Surrogate-model predictions

tetragonal WSi2 (110) deposited on tetragonal Pr2O2Te (101) by ML-predicted r²SCAN+rVV10 (remark: this method failed a lab check: work of separation) => separation work 1.1 J m⁻²
tetragonal In (101) deposited on cubic Rh2P (111) by ML-predicted r²SCAN+rVV10 => separation work 2.2 J m⁻²
P6/mmm TaB2(0001) on Fddd TiSi2(001) by ML-predicted r²SCAN+rVV10 => separation work 4.9 J m⁻²
cubic Nb (110) deposited on monoclinic Co2Al9 (101) by ML-predicted r²SCAN+rVV10 => separation work 3.9 J m⁻²
Pm-3m LaPb3(110) on Pnma Sr3SiO(001) by ML-predicted r²SCAN+rVV10 (remark: this method failed a lab check: work of separation) => separation work 1.4 J m⁻²
rhombohedral Pd20Te7 (11-20) deposited on tetragonal MnIr (110) by ML-predicted r²SCAN+rVV10 => separation work 3.4 J m⁻²
cubic Mo3Si (111) deposited on trigonal ZrTe2 (0001) by ML-predicted r²SCAN+rVV10 => separation work 1.8 J m⁻²
tetragonal TiAlN2 (001) [rock salt (100)] deposited on tetragonal MgH2 (100) by ML-predicted r²SCAN+rVV10 (remark: this method failed a lab check: work of separation) => separation work 2 J m⁻²
trigonal Sc2C (01-11) deposited on cubic Cu (100) by ML-predicted r²SCAN+rVV10 => separation work 2.6 J m⁻²
Pm-3m TiRe(110) on I-42d CuInSe2(101) by ML-predicted r²SCAN+rVV10 (remark: this method failed a lab check: work of separation) => separation work 2.8 J m⁻²
tetragonal Gd2BiO2 (001) deposited on cubic Pt (111) by ML-predicted r²SCAN+rVV10 => separation work 4 J m⁻²
orthorhombic HfSi (210) deposited on tetragonal TiGa3 (112) by ML-predicted r²SCAN+rVV10 => separation work 2.8 J m⁻²
film of Re (0001) on ThO2 (110) by ML-predicted r²SCAN+rVV10 (remark: this method failed a lab check: a work of adhesion's change between two substrates) => ideal work of separation (W_sep) 1.3 J m⁻²
R-3m Bi(0001) on P-3m1 TiTe2(0001) by ML-predicted r²SCAN+rVV10 => separation work 0.4 J m⁻²
monoclinic MoO2 (010) deposited on hexagonal BaAg5 (11-21) by ML-predicted r²SCAN+rVV10 => separation work 1.1 J m⁻²
I4/mmm MoSi2(110) on R-3m NaTmS2(0001) by ML-predicted r²SCAN+rVV10 (remark: this method failed a lab check: work of separation) => separation work 0.4 J m⁻²
W (100) (Im-3m) deposited on trigonal CaZn2As2 (10-11) by ML-predicted r²SCAN+rVV10 (remark: this method failed a lab check: work of separation) => separation work 2.3 J m⁻²
P6/mmm HfB2(11-20) on Pm-3m RuAl(110) by ML-predicted r²SCAN+rVV10 => separation work 4.8 J m⁻²
I41/amd Sn(110) on P21/m HfTe3(001) by ML-predicted r²SCAN+rVV10 => separation work 0.6 J m⁻²
orthorhombic CsCuO (100) deposited on orthorhombic BaBr2 (100) by ML-predicted r²SCAN+rVV10 => separation work 0.4 J m⁻²
Rh(111) on ZrSi(111) (FeB structure) by ML-predicted r²SCAN+rVV10 (remark: this method has passed no lab check, and failed one on pairs that react) => ideal work of separation (W_sep) 4.4 J m⁻²
hexagonal Ti2AlN (0001) deposited on orthorhombic Ag2BaSnS4 (100) by ML-predicted r²SCAN+rVV10 (remark: this method failed a lab check: work of separation) => separation work 2.9 J m⁻²